Surrogate-model predictions

ML-HSE06 hybrid DFT run on cubic C (carbon) in Fd3̄m, cubic, complex of a single vacancy and interstitial vanadium (remark: shallow levels aren't counted) finished: transition level above valence band (+2/+1) = 0.37 eV
ML-estimated HSE06 hybrid DFT run on zinc-blende indium(III) phosphide, complex of Ga incorporated on the P sublattice and La incorporated on the In sublattice finished: binding energy (positive if they attract) (Ga_P(+1) + La_In(0) → Ga_P–La_In(+1)) = 0.26 eV
estimated HSE06 hybrid DFT run on rock-salt magnesia, complex of Na incorporated on the Mg sublattice and interstitial Mn (remark: shallow levels aren't counted) finished: transition level above valence band (+3/+2) = 1.26 eV
estimated HSE06 hybrid DFT run on zinc-blende CdTe in F-43m, P on Te's site next to interstitial Cl finished: binding energy (positive if they attract) (P_Te(-1) + Cl_i(-1) → P_Te–Cl_i(-2)) = -0.12 eV
estimated HSE06 hybrid DFT run on polar orthorhombic hafnia in Pca2₁, orthorhombic, complex of C incorporated on the Hf sublattice and Te incorporated on the O sublattice finished: binding energy (positive if they attract) (Fermi level at the host's own trapped hole's level) = 2.74 eV
ML-predicted HSE06 hybrid DFT run on monoclinic InGaZnO₄ (IGZO) in P2/m, monoclinic, complex of Cd incorporated on the Zn sublattice and a Zn-on-Ga antisite, an ordered alloy finished: binding energy (positive if they attract) (Cd_Zn(+1) + Zn_Ga(0) → Cd_Zn–Zn_Ga(+1)) = 0.12 eV
estimated HSE06 hybrid DFT run on bixbyite yttria, complex of Na incorporated on the Y sublattice and W incorporated on the Y sublattice finished: binding energy (positive if they attract) (Na_Y(-2) + W_Y(-1) → Na_Y–W_Y(-3)) = -0.31 eV
ML-estimated HSE06 hybrid DFT run on low quartz (silicon dioxide), complex of Zn incorporated on the Si sublattice and Zn incorporated on the Si sublattice finished: binding energy (positive if they attract) (Fermi level at mid-gap) = -1.8 eV
ML-HSE06 hybrid DFT run on CuAu-I ordered In₀.₅Ga₀.₅As in P4̄m2, tetragonal, complex of Ti incorporated on the In sublattice and Zn incorporated on the Ga sublattice, an ordered alloy finished: binding energy (positive if they attract) (Fermi level at the conduction band's bottom) = 0.29 eV
estimated HSE06 hybrid DFT run on ZB gallium(III) arsenide, complex of P incorporated on the As sublattice and interstitial Cr (remark: shallow levels aren't counted) finished: transition level above valence band (+2/+1) = 0.08 eV
estimated HSE06 hybrid DFT run on bixbyite indium(III) oxide, complex of Be incorporated on the In sublattice and Lu incorporated on the In sublattice (remark: shallow levels aren't counted) finished: transition level above valence band (0/-1) = 1.24 eV
surrogate HSE06 hybrid DFT run on alpha-stannous oxide in P4/nmm, tetragonal, complex of Mg incorporated on the Sn sublattice and Si incorporated on the O sublattice finished: binding energy (positive if they attract) (Fermi level at the conduction band's bottom) = 1.48 eV
estimated HSE06 hybrid DFT run on α-aluminum oxide in R3̄c, rhombohedral, complex of Hf incorporated on the Al sublattice and Sc incorporated on the Al sublattice finished: binding energy (positive if they attract) (between neutral defects) = 0.59 eV
ML-r2SCAN meta-GGA run on zinc-blende gallium antimonide, vacancy-assisted diffusion of substitutional Ca on Ga sites, 2+ charge state finished: migration barrier = 1.8 eV
ML-HSE06 hybrid DFT run on wurtzite aluminum nitride in P6₃mc, hexagonal, complex of Ga incorporated on the N sublattice and Li incorporated on the Al sublattice finished: binding energy (positive if they attract) (Fermi level at the conduction band's bottom) = -1.65 eV
ML-estimated HSE06 hybrid DFT run on hexagonal gallium(III) nitride, complex of Ni incorporated on the Ga sublattice and a N self-interstitial finished: binding energy (positive if they attract) (between neutral defects) = 2.35 eV
estimated HSE06 hybrid DFT run on ZrSiO4 in I41/amd, B on Si's site next to interstitial Mn finished: binding energy (positive if they attract) (B_Si(-1) + Mn_i(+2) → B_Si–Mn_i(+1)) = 1.91 eV
estimated HSE06 hybrid DFT run on rutile SnO2 in P42/mnm, Ta on Sn's site next to interstitial Li finished: binding energy (positive if they attract) (Ta_Sn(+1) + Li_i(+1) → Ta_Sn–Li_i(+2)) = -0.31 eV
ML-estimated r2SCAN meta-GGA run on 3C-silicon carbide, vacancy-assisted diffusion of substitutional N on Si sites, 2- charge state finished: migration barrier = 5.53 eV
ML-estimated r2SCAN meta-GGA run on cuprite copper(I) oxide, interstitial Co diffusion, 2+ charge state finished: migration barrier = 0.55 eV
ML-predicted HSE06 hybrid DFT run on m-zirconium dioxide, complex of As incorporated on the Zr sublattice and interstitial Mn (remark: shallow levels aren't counted) finished: transition level above valence band (-1/-2) = 4.34 eV
ML-predicted HSE06 hybrid DFT run on monoclinic ordered Hf₀.₅Zr₀.₅O₂ in Pc, monoclinic, complex of Mg incorporated on the Hf sublattice and interstitial H, an ordered alloy (remark: shallow levels aren't counted) finished: transition level below conduction band (+2/+1) = 5.07 eV
estimated HSE06 hybrid DFT run on hexagonal La2O3 in P-3m1, Cu on La's site next to Hf on La's site finished: binding energy (positive if they attract) (Cu_La(-1) + Hf_La(+1) → Cu_La–Hf_La(0)) = 0.47 eV
surrogate HSE06 hybrid DFT run on hexagonal boron nitride, complex of F incorporated on the N sublattice and Si incorporated on the B sublattice (remark: shallow levels aren't counted) finished: transition level above valence band (0/-1) = 4.07 eV
ML-predicted HSE06 hybrid DFT run on anatase titania, vacancy-assisted diffusion of substitutional Fe on Ti sites, neutral charge state finished: migration barrier = 2.34 eV
estimated HSE06 hybrid DFT run on tetragonal STO in I4/mcm, tetragonal, complex of Ta incorporated on the Ti sublattice and a vacancy on the Ti sublattice finished: binding energy (positive if they attract) (Ta_Ti(+1) + v_Ti(-4) → Ta_Ti–v_Ti(-3)) = 0.1 eV
ML-predicted HSE06 hybrid DFT run on diamond cubic silicon, complex of a C substitutional and interstitial vanadium finished: binding energy (positive if they attract) (C_Si(0) + vanadium_i(+1) → C_Si–vanadium_i(+1)) = 0.08 eV
ML-r2SCAN meta-GGA run on fluorite-type cobalt disilicide, vacancy-assisted diffusion of substitutional Mo on Si sites finished: migration barrier = 2.1 eV
ML-HSE06 hybrid DFT run on zinc-blende Si₀.₅Ge₀.₅, complex of P incorporated on the Ge sublattice and Zn incorporated on the Si sublattice, an ordered alloy finished: binding energy (positive if they attract) (between neutral defects) = 1.89 eV
ML-HSE06 hybrid DFT run on cubic scandia, complex of Ti incorporated on the Sc sublattice and a vacancy on the O sublattice finished: binding energy (positive if they attract) (Ti_Sc(-1) + v_O(-1) → Ti_Sc–v_O(-2)) = 0.16 eV
estimated HSE06 hybrid DFT run on sinoite (disilicon dinitride oxide), complex of P incorporated on the Si sublattice and Zn incorporated on the Si sublattice finished: binding energy (positive if they attract) (P_Si(-1) + Zn_Si(-2) → P_Si–Zn_Si(-3)) = -0.59 eV
ML-estimated HSE06 hybrid DFT run on rhombohedral LaAlO3 in R-3c, As on O's site next to Y on La's site finished: binding energy (positive if they attract) (between neutral defects) = 0.23 eV